Neural-network predictions:

Ba2CaF8 (barium calcium fluoride) in Cm, No. 8 was studied in ML-r2SCAN (remark: without LO-TO splitting), where its top optical phonon equals 427 cm⁻¹.

Within ML-r2SCAN, CuNaKGe4O10 in P-1, No. 2 (remark: without LO-TO splitting) is found to have a top optical phonon of 907 cm⁻¹.

Within ML-r2SCAN+rVV10, MgSnAs2 in P-4m2 (remark: without LO-TO splitting) is found to have a top optical phonon of 302 cm⁻¹.

TlBa2NbO6 (thallium barium niobium oxide) in Fm-3m, No. 225 was studied in ML-r2SCAN (remark: without LO-TO splitting), where its top optical phonon equals 781 cm⁻¹.